compound & symmetry & case & theory & vacuum work function [eV] \\
\hline
monoclinic Ga$_{4}$Au$_{5}$Ni & C2/m & (301) surface & ML-r2SCAN & 4.64 \\